Machine-learning estimates, not calculations

Compound, Method, Remark, Ideal work of separation [J/m2]
F-43m ZnS(110) on Pnma La2TiO5(001), ML-r2SCAN+rVV10, -, 1.3
orthorhombic MgB7(011)/monoclinic SrBi2O4(100) junction, ML-r2SCAN+rVV10, -, 0.9
hexagonal Pd2Si(11-21)/monoclinic Ta2O5(100) junction, ML-r2SCAN+rVV10, this method failed a lab check: work of separation, 1.1
Al(001)–AlF3(01−12) interface, ML-r2SCAN+rVV10, this method failed a lab check: a work of adhesion's change between two substrates, 0.4
cubic MgSe2(100)/orthorhombic CaCl2(010) junction, ML-r2SCAN+rVV10, -, 0.4
tetragonal Sr4As2O(101)/tetragonal RbAgO(110) junction, ML-r2SCAN+rVV10, -, 0.6
hexagonal Ta3AlC2(0001)/rutile IrO2(110) junction, ML-r2SCAN+rVV10, -, 4.9
orthorhombic IrSi(010)/cubic CoSi2(111) junction, ML-r2SCAN+rVV10, -, 3.1
InSe(0001) [P6_3/mmc]/orthorhombic PbO(100) junction, ML-r2SCAN+rVV10, -, 0.3
fcc Rh(111)/cubic ScPt3(111) junction, ML-r2SCAN+rVV10, -, 4.2
I4/m Nb21S8(100) on Pnma PtSi(011), ML-r2SCAN+rVV10, -, 3
Fm-3m Rh(100) on R-3c LaCuO3(01-12), ML-r2SCAN+rVV10, -, 4
cubic GeTe(110)/tetragonal CuAlS2(110) junction, ML-r2SCAN+rVV10, -, 0.5
bcc Cs(100)/anti-bixbyite Mg3P2(100) junction, ML-r2SCAN+rVV10, this method failed a lab check: work of separation, 0.9
orthorhombic W2C(010)/B2 HoRh(110) junction, ML-r2SCAN+rVV10, -, 3.8
cubic Laves phase ScNi2(111)/B2 PrMg(111) junction, ML-r2SCAN+rVV10, -, 2.8
Pt3Sn(111)–RuSi(110) interface, ML-r2SCAN+rVV10, "this method has passed no lab check, and failed one on pairs that react", 3.2
C49 ZrSi2(010)/rhombohedral Ba2NF(10-14) junction, ML-r2SCAN+rVV10, this method failed a lab check: work of separation, 1.9
C2/m NbSb2(10-1) on Pnma TiSi(001), ML-r2SCAN+rVV10, -, 1.6
fcc Pt(111)/orthorhombic HfSi2(010) junction, ML-r2SCAN+rVV10, -, 4.9
cubic LaMg(111)/body-centered tetragonal In(001) junction, ML-r2SCAN+rVV10, -, 2.3
bcc Li(110)/orthorhombic CaBr2(110) junction, ML-r2SCAN+rVV10, this method failed a lab check: work of separation, 0.4
P63/mmc Ti2GaN(0001) on P63/mmc GaS(0001), ML-r2SCAN+rVV10, this method failed a lab check: work of separation, 2
hexagonal Nb3S4(10-10)/cubic Mo3Si(110) junction, ML-r2SCAN+rVV10, -, 2.6